Properties predicted by machine learning for real and hypothetical materials (not calculations)

We ran ML-r2SCAN+rVV10 on tetragonal TlAgHg$_{2}$S$_{4}$ in No. 102 (remark: without LO-TO splitting) and found that its ω$_{max}$(Γ) is 311 1/cm.
When rhombohedral Ir$_{3}$CrS$_{6}$ in No. 148 is calculated with ML-DFT (r2SCAN) (remark: without LO-TO splitting), the ω$_{max}$(Γ) is 421 1/cm.
When HfSn2F8 in C2/m is calculated with ML-r2SCAN+rVV10 (remark: without LO-TO splitting), the ω$_{max}$(Γ) is 586 1/cm.
When rhombohedral Ba$_{3}$ZrVC$_{2}$N$_{12}$ in No. 166 is calculated with ML-DFT (r2SCAN) (remark: without LO-TO splitting), the ω$_{max}$(Γ) is 2115 1/cm.
We ran ML-DFT (r2SCAN) on orthorhombic Li$_{18}$Al$_{12}$Cu$_{3}$SbO$_{32}$ in No. 51 (remark: without LO-TO splitting) and found that its ω$_{max}$(Γ) is 807 1/cm.
We ran ML-DFT (r2SCAN) on orthorhombic Pu$_{2}$MoO$_{6}$ in No. 29 (remark: without LO-TO splitting) and found that its ω$_{max}$(Γ) is 744 1/cm.
When Cs2Cu3Au3S4 in P1 is calculated with ML-HSEsol (remark: without LO-TO splitting), the ω$_{max}$(Γ) is 411 1/cm.
When tetragonal TiAgGe$_{2}$ in No. 129 is calculated with ML-DFT (r2SCAN) (remark: without LO-TO splitting), the ω$_{max}$(Γ) is 263 1/cm.
We ran ML-DFT (r2SCAN) on monoclinic AgScS$_{2}$ in No. 12 (remark: without LO-TO splitting) and found that its ω$_{max}$(Γ) is 351 1/cm.
We ran ML-DFT (r2SCAN) on Al7Pd in P4/mmm (remark: without LO-TO splitting) and found that its ω$_{max}$(Γ) is 354 1/cm.
We ran ML-r2SCAN+U on triclinic W$_{7}$Sb(P$_{2}$O$_{7}$)$_{8}$ in No. 2 (remark: without LO-TO splitting) and found that its ω$_{max}$(Γ) is 1318 1/cm.
We ran ML-r2SCANh on monoclinic Ba$_{2}$Ti$_{6}$O$_{11}$N$_{2}$ in No. 12 (remark: without LO-TO splitting) and found that its ω$_{max}$(Γ) is 914 1/cm.
We ran ML-hybrid DFT (HSE06) on Sr2CaWO6 in C2/m (remark: without LO-TO splitting) and found that its ω$_{max}$(Γ) is 840 1/cm.
When rhombohedral Co$_{5}$RhO$_{8}$ in No. 166 is calculated with ML-r2SCAN+U (remark: without LO-TO splitting), the ω$_{max}$(Γ) is 680 1/cm.
We ran ML-r2SCAN+U on monoclinic InMnF$_{4}$ in No. 14 (remark: without LO-TO splitting) and found that its ω$_{max}$(Γ) is 476 1/cm.
When triclinic NiWB$_{2}$O$_{7}$ in No. 1 is calculated with ML-r2SCAN+U (remark: without LO-TO splitting), the ω$_{max}$(Γ) is 1294 1/cm.
When tetragonal CaB$_{2}$Se$_{4}$ in No. 97 is calculated with ML-r2SCAN+rVV10 (remark: without LO-TO splitting), the ω$_{max}$(Γ) is 695 1/cm.
We ran ML-PBEsol+U on zincblende ruthenium nitride (remark: without LO-TO splitting) and found that its ω$_{max}$(Γ) is 579 1/cm.
When rhombohedral Li$_{6}$WO$_{6}$ in No. 148 is calculated with ML-DFT (r2SCAN) (remark: without LO-TO splitting), the ω$_{max}$(Γ) is 814 1/cm.
We ran ML-DFT (r2SCAN) on orthorhombic TmSc$_{3}$NbSbO$_{10}$ in No. 54 (remark: without LO-TO splitting) and found that its ω$_{max}$(Γ) is 807 1/cm.
When orthorhombic SrCaMgSbAs in No. 36 is calculated with ML-r2SCAN+rVV10 (remark: without LO-TO splitting), the ω$_{max}$(Γ) is 279 1/cm.
When Ti₆IrNbO₁₆ (titanium iridium niobium oxide) in C2/m, #12 is calculated with ML-DFT (r2SCAN) (remark: without LO-TO splitting), the ω$_{max}$(Γ) is 816 1/cm.
When trigonal MgCoSnF$_{6}$ in No. 149 is calculated with ML-r2SCAN+U (remark: without LO-TO splitting), the ω$_{max}$(Γ) is 462 1/cm.
We ran ML-r2SCAN+U on triclinic CoFe(PO$_{4}$)$_{2}$ in No. 1 (remark: without LO-TO splitting) and found that its ω$_{max}$(Γ) is 1148 1/cm.